# Approximate values from a learned model for possibly hypothetical materials (not first-principles results)

Li6ScMg6AlP8 (space group F-43m) by ML-DD-r2SCANH with spin-orbit coupling => predicted E_g 2.56 eV
Ta2Y2SrN6 (space group I4/mmm, tetragonal) by ML-r2SCAN => static ε_r 59.7
PbGd2Se4 (space group P2/m), neutral Gd vacancy, Gd-rich by ML-r2SCAN+rVV10 => E_form 7.68 eV
amorphous Si0.8Ti0.2O2 gate dielectric on 4H-SiC by ML-r2SCAN with hybrid band edges (remark: a learned potential made the glass; this method failed a lab check) => conduction-edge offset (Si0.8Ti0.2O2 relative to 4H-SiC) 1.52 eV
amorphous S83B17 oxide by ML-r2SCAN (remark: a learned potential made the glass) => static relative permittivity ε_r 5.59
PbO-doped TiO2 glass (11 mol% PbO) by ML-r2SCAN with HSE06's shift (remark: a learned potential made the glass; this method failed a lab check) => predicted optical band gap (Tauc) 3.82 eV
P6_3/mmc Ti (0001)/P6_3/mmc LiO (10-10) by ML-r2SCAN+rVV10 with HSE06 band edges (remark: this method failed a lab check) => n-type barrier height 1.77 eV
Ti4CaO9 (space group P4/n, tetragonal) by ML-HSE06 (remark: without LO-TO splitting) => highest Γ-point phonon frequency 986 cm⁻¹
Sc3TbO6 (space group Pca2_1, orthorhombic) by ML-r2SCAN, quasi-harmonic to first order => r2SCAN-calculated average linear thermal expansivity at T = 300 K 8.6 ppm/°C
AgSrSb (space group P6_3/mmc, hexagonal) by ML-r2SCAN => average linear thermal expansion coefficient at 300 K 16.0 ppm/°C
amorphous Sb24Zn14Ga11Te51 by ML-r2SCAN+rVV10 (remark: a learned potential made the glass) => dens. 5.63 g/cm³
InCaF5 (space group P1, triclinic) by ML-r2SCAN => shear elastic modulus 23.1 GPa